Properties predicted by machine learning for possibly hypothetical materials (not calculations).

| Crystal | Symmetry | Case | Theory | Remark | Result |
|---|---|---|---|---|---|
| LaCoSn₃ | P2/m, #10 | - | ML-r2SCAN meta-GGA | - | estimated band gap 0.00 eV |
| amorphous B53Si47 oxynitride with 11% N | - | - | ML-r²SCAN+rVV10 | a learned potential made the glass | density 2.06 g/cm³ |
| BaCu₃O₄ | Cmmm, #65 | - | ML-HSE06 hybrid DFT | - | electronic permittivity 4.44 |
| (101)-oriented U₃BeRu₃Pt₃Au surface | Pnma, #62 | - | ML-RPBE | - | adsorption energy of H by RPBE -0.46 eV |
| (001)-oriented HfCrGa₂ surface | Pnma, #62 | - | ML-r2SCAN meta-GGA | - | surface energy 1.61 J/m2 |
| MnCu₃B₄ | Pm, #6 | - | ML-r2SCAN meta-GGA | - | bulk modulus 196 GPa |
| Tl₂Cu₂PtS₄ | C2/m, #12 | - | ML-r2SCAN meta-GGA | - | bulk modulus 47.4 GPa |
| CaSiO₂ | I4₁/acd, #142 | migration of the O vacancy, ion charge: -2, path: the easiest | ML-r²SCAN+rVV10 on a learned potential's paths | - | migration barrier 1.00 eV |
| La₂Ni₂Sn₂B₄TeO₁₈ | C2, #5 | - | ML-HSE06, on the structure from r²SCAN+U | - | electronic permittivity 3.52 |
| Ni₃PdSi₄ | P2₁/m, #11 | - | ML-r2SCAN meta-GGA | - | estimated band gap 0.00 eV |
| (11-21)-oriented Sc₆HfZr₂N₆ surface | P-31m, #162 | - | ML-r²SCAN+rVV10 | - | surface energy 1.78 J/m2 |
| SnSi₃ | C2, #5 | As on the Sn site | ML-HSE06 hybrid DFT | further charges may be stable | transition level above valence band (+1/0) 0.81 eV |
| In0.0625Al0.8125Ga0.125P/ZnS0.75Te0.25 on GaAs(110) | - | - | ML-HSE06 with spin–orbit coupling | this method failed a lab check | hole barrier from the first layer into the second -0.01 eV |
| amorphous Ge61Ti9Te30 | - | - | ML-r²SCAN with HSE06's shift | a learned potential made the glass; this method failed a lab check | estimated Tauc gap 0.57 eV |
| a-SiO₂/a-HfO₂ (oxide layer: 50% Ag + 50% Yb, 10.9×10¹⁴ cations/cm²) | - | - | ML-r2SCAN meta-GGA | a learned potential made the glass; this method failed a lab check; the HfO2 is largely crystalline | threshold shift -0.792 V |
| Sr₄Y₅Sc₂ | C2/m, #12 | - | ML-r2SCAN meta-GGA | - | plasma frequency 1.40 eV |